an ML model of the study of a defect (r²SCAN, against HSE06's band edges) gives a N dopant on an O site (NO) in InGa7O12 (indium gallium oxide) (P-1, No. 2) (remark: further charges may be stable) a defect formation energy E_f (E_F at midgap, most favorable chemical potentials) of 2.73 eV.
ML-HSE predicts that amorphous Sb0.2Se0.19S0.61 (remark: a learned potential made the glass) has a predicted bandgap without tail states of 1.91 eV.